Surrogate-model predictions

1. Fm-3m Au(110) on Pnma PtGe(011): estimated r2SCAN+rVV10 work of separation (WoS) 2 J/m^2